At the ML-DFT-r2SCAN level, non-crystalline Si0.5Al0.38B0.12O1.57N0.12 (remark: a learned potential made the glass) shows a zero-frequency dielectric constant of 5.34.
At the ML-r2SCAN+rVV10 level, CsHo3S5 (space group Pnma) shows a mh* of 1.28 mₑ.
At the ML-DFT-r2SCAN level, TaBeZnN3 (space group P21) shows a mh* of 1.47 mₑ.
At the ML-DFT-r2SCAN level, a (10-11) slab of SnSi2O6 (space group P-31m) shows a valence band maximum below the vacuum level of 7.89 eV.
At the ML-DFT-r2SCAN level, crystalline RhZr on an amorphous HfO2 substrate (remark: a learned potential made the glass) shows an unrelaxed work of separation of 3.63 J/m2.
According to ML-r2SCAN+rVV10, C4H8F4MoN2O4Co (space group P3121) has a ΔHf of -1.07 eV/atom.
According to ML-r2SCAN+rVV10, non-crystalline Nb2O5–Ta2O5 (88 mol% Nb2O5, 12 mol% Ta2O5) (remark: a learned potential made the glass) has a density of 4.46 g/cm³.
At the ML-HSE06+SOC level, the interface of MgS0.25Se0.6875Te0.0625 with InP on In0.9375Al0.0625P(001) (remark: this method failed a lab check) shows a valence band step from the second layer to the first layer of -1.03 eV.
According to ML-HSE06+SOC, CdS0.9375Te0.0625/Cd0.875Mg0.125S0.625Se0.375 on InP(001) (remark: this method failed a lab check) has a conduction band step from the first layer to the second layer of 0.09 eV.
According to ML-r2SCAN with hybrid band edges, amorphous Pr0.7Mg0.3O0.82N0.35 on a 4H-SiC substrate (remark: a learned potential made the glass; this method failed a lab check; 4f levels left out) has a conduction band step from the semiconductor to the insulator of -0.50 eV.
According to ML-r2SCAN with HSE06 band edges, I replacing O in Ca2BiVO6 (space group Cmc21) (in the growth that favours it most) (remark: further charges may be stable) has a formation energy with the Fermi level at midgap of 2.25 eV.
At the ML-DFT-r2SCAN level, amorphous Y61Ir32Zr7 (remark: a learned potential made the glass) shows a formation energy E_f of -0.54 eV/atom.
According to ML-HSE06+SOC, In0.125Ga0.875As/In0.25Al0.75As0.25P0.75 on In0.125Ga0.875As(001) (remark: this method failed a lab check) has a conduction band step from the first layer to the second layer of 0.21 eV.
At the ML-r2SCAN+rVV10 level, a Co(0001) coating on Ta-terminated ε-Fe2N-type Ta2N(10−11) (remark: this method failed a lab check) shows an interfacial work of separation of 4.69 J/m2.
At the ML-r2SCAN with HSE06 band edges level, TaC deposited on ZnTe(001) (remark: this method failed a lab check) shows a barrier height ΦBn of 1.11 eV.
According to ML-r2SCAN+U, Sr2NiRhO6 (space group C2/m) has an electron band mass of 3.2 mₑ.
According to ML-DFT-r2SCAN, Zn dissolved in Rh at 600 K has a grain-boundary segregation free energy ΔG_seg of -0.24 eV.
According to ML-r2SCAN+rVV10 with HSE06 band edges, monolayer arsenene on Re(0001) (remark: this method failed a lab check) has a barrier height ΦBn of 0.72 eV.
At the ML-DFT-r2SCAN level, Mg6Cd2SeTe7 (space group P3m1) shows a G-modulus of 13.9 GPa.
At the ML-DFT-r2SCAN level, amorphous Ge75Mg25 oxide (remark: a learned potential made the glass) shows an energy of formation of -2.27 eV/atom.
At the ML-DFT-r2SCAN level, the Ru_Ge + Ge_Ru antisite pair in ScRu2Ge2 (space group I4/mmm) (charge: 0) shows a close anti-site pair energy of 2.72 eV.
At the ML-HSE06+SOC level, the interface of GaAs1−xSbx (x = 0.875) with InAs1−xSbx (x = 0.25) on GaAs(001) (remark: this method failed a lab check) shows a conduction band step from the first layer to the second layer of -0.70 eV.
At the ML-DFT-r2SCAN level, Ga dissolved in Ti at 450 K shows a grain-boundary segregation free energy ΔG_seg of -0.24 eV.
At the ML-r2SCAN+rVV10 level, In2GeSe4 (space group I222) (at 300 K) shows an isotope-pure lattice thermal conductivity (LTC) of 1.28 W/mK.
According to ML-r2SCAN+rVV10 with HSE06 band edges, a cubic Mg2Sn(110)/orthorhombic ScAlN2(010) [wurtzite (10-10)] stack, lattice match 2 has a valence band step from the substrate to the film of 2.61 eV.
According to ML-r2SCAN+rVV10 with HSE06 band edges, an orthorhombic Bi2S3(100)/hexagonal MoSe2(0001) stack has a valence band step from the substrate to the film of -0.73 eV.
At the ML-DFT-r2SCAN level, Li2ScSbO6 (space group P2221) shows a G-modulus of 58 GPa.
According to ML-RPBE, a (11-20) slab of NiCuSi2 (space group P-3m1) has an Ead of O using RPBE of -0.61 eV.
According to ML-DFT-r2SCAN, NbRuPdPt (space group Pmmm) has a bulk modulus of 264 GPa.
According to ML-r2SCAN with HSE06 band edges, YIn deposited on Si(111) (remark: this method failed a lab check) has a barrier height ΦBn of 0.31 eV.
According to ML-DFT-r2SCAN, Ra12VCu7Au4 (space group R3c) has a bulk modulus of 18.5 GPa.
At the ML-r2SCAN+rVV10 level, non-crystalline (SiO2)0.795(Na2O)0.108(Al2O3)0.096 (remark: a learned potential made the glass) shows a formation energy E_f of -2.94 eV/atom.